Machine-learning estimates, not calculations

[ML-estimated r2SCAN+rVV10] Y2C3(110)/VB2(10-11): work of separation = 2.25 J/m²
[ML-estimated r2SCAN+rVV10] MgBe2N2(10-11)/LaCuOS(001): work of separation = 1.08 J/m²